Values estimated by a neural network (not first-principles results).

Ca2Pd2Au (space group Immm) by ML-DFT-r2SCAN -> intraband plasma frequency 4.62 eV
amorphous Ba36Pb30Ga19Si15 oxide by ML-r²SCAN+rVV10 (remark: a learned potential made the glass) -> formation energy per atom -2.42 eV per atom
NbRhP(001) (space group Pnma, orthorhombic) by ML-DFT-r2SCAN -> electron work function 4.20 eV
Mo3B(210) (space group Pnma, orthorhombic) by ML-DFT (LDA) -> electron work function 4.82 eV
HfZr2FeNiSnO12 (space group P1) by ML-PBEsol+U -> total (electronic + ionic) dielectric constant 26.5
Rb3V5O14 (space group P31m, trigonal) by ML-r²SCAN+U+rVV10 -> predicted bandgap 2.37 eV
MgHg2CdS4 (space group I-42m, tetragonal), neutral Mg vacancy (V(Mg)), Mg-rich chemical potentials by ML-r²SCAN+rVV10 -> defect formation energy 5.38 eV
PbSn2MoSe5 (space group Pc, monoclinic) by ML-HSE06+D3 -> predicted bandgap 0.72 eV
TiCrIrAl(211) (space group F-43m, cubic) by ML-DFT-r2SCAN -> electron work function 4.04 eV
amorphous Zr63Si25Mo12 oxide by ML-r²SCAN with HSE06's shift (remark: a learned potential made the glass; this method failed a lab check) -> predicted Tauc optical gap 4.26 eV
Pd4Te(101) (space group P-421c, tetragonal) by ML-RPBE -> E_ads(N) from RPBE 1.14 eV
CaGeN2(0001) (space group R-3m, rhombohedral), from the bulk band edges by ML-DFT-r2SCAN -> ionization energy 2.59 eV